Task: estimate the ML-HSE06 + SOC result for Al0.25Ga0.75N/In0.375Al0.5Ga0.125N on GaN(0001) (remark: this method failed a lab check).
Answer: electron barrier from the first layer into the second -0.80 eV

Q: What does ML-r2SCAN+rVV10 give for amorphous Mg42Ni30Hf28 oxide (remark: a learned potential made the glass)?
A: The formation energy is -2.93 eV/atom.

Task: estimate the ML-r²SCAN result for lithium in tantalum at 800 K.
Answer: free energy of segregation to grain boundaries -0.89 eV

Q: What does ML-r²SCAN give for the (010) surface of MnV11N6H2 (Imm2)?
A: The adsorption energy of O by r2SCAN is -1.93 eV.

Q: What does ML-r2SCAN+rVV10 give for Pnma PtSi(100) covered by Fm-3m TiN(100), fit 2 (remark: this method failed a lab check)?
A: The work of separation is 1.92 J/m².

Q: What does ML-r2SCAN+rVV10 give for Sr4P2IBr (R-3m, no. 166)?
A: The hole mass is 3.5 m_e.

Q: What does ML-r²SCAN give for a Ti3Be gate electrode on ZrO2 (remark: a learned potential made the glass; this method failed a lab check)?
A: The effective work function is 3.76 eV.

Q: What does ML-r2SCANh give for SnIr7S8O32 (P1, no. 1)?
A: The predicted band gap is 0.68 eV.

Task: estimate the ML-PBEsol + SOC result for TaTe2 (Amm2).
Answer: resistivity at 300 K 122 μΩ cm

Q: What does an ML model of the study of adsorption in HSE06+D4 (starting from r2SCAN's structures) give for the (103) surface of Sr7CaAl8W5 (Pm)?
A: The adsorption energy of H by HSE06+D4 is -0.98 eV.

Task: estimate the ML-r2SCAN+rVV10 result for double-layer ScLiP2Se6 (remark: this method failed a lab check).
Answer: work of separation 0.238 J/m²

Q: What does ML-r2SCAN+rVV10 with HSE06 band edges give for the Fm-3m KBr(110)/Pbam Bi2Al4O9(010) interface, fit 2?
A: The valence offset (film less substrate) is -0.09 eV.

Task: estimate the ML-r²SCAN result for the (110) surface of strontium protactinium oxide (Sr2PaO4) (Pbam, no. 55).
Answer: work function 2.45 eV

Q: What does ML-r2SCAN with HSE06's shift give for a-Al21.4Zr10.7Hf7.5O44.1N16.3 (remark: a learned potential made the glass; this method failed a lab check)?
A: The predicted Tauc gap is 3.94 eV.

Q: What does ML-DD-RSH-CAM give for Cl incorporated on the S sublattice (ClS) in rubidium silver sulfide (RbAg3S2) (C2/m, no. 12) (remark: further charges may be stable)?
A: The transition level above valence band (+1/0) is 1.54 eV.

Q: What does ML-r2SCAN+rVV10 with HSE06 band edges give for the I41/amd ZrSiO4(100)/F-43m InP(110) interface?
A: The valence offset (film less substrate) is -3.45 eV.

Task: estimate the ML-r2SCAN+rVV10 result for C4H11GaN2S2 (P21/c).
Answer: mean electron mass 2.26 electron masses

Task: estimate the ML-r2SCAN with HSE06 band edges result for Ho incorporated on the Mg sublattice (HoMg) in rubidium magnesium fluoride (RbMgF3) (P63/mmc, no. 194) (in the growth regime where the defect forms most readily) (remark: further charges may be stable).
Answer: formation energy with Fermi level in mid gap -1.30 eV

Q: What does ML-r²SCAN give for Pd3Cu2O4Cl2 (I4/mmm)?
A: The shear modulus is 25.3 GPa.

Task: estimate the ML-r2SCAN+rVV10 result for Ge9H15TiO8 (P21, no. 4).
Answer: mean electron mass 7.7 electron masses

Task: estimate the ML-r²SCAN result for InAs(110) covered by ScAl3.
Answer: interface energy 0.49 J/m²

Task: estimate the ML-r²SCAN result for the (02-21) surface of sodium carbide (NaC6) (R3m, no. 160).
Answer: work function 3.09 eV

Task: estimate the ML-r2SCAN+rVV10 result for Au(100)/1L-BiOBr.
Answer: unrelaxed work of separation 0.41 J/m²

Task: estimate the ML-r2SCAN+rVV10 result for a neutral Be vacancy in Pd2BeSnSe4 (I-4) (Be-rich).
Answer: defect formation energy 1.93 eV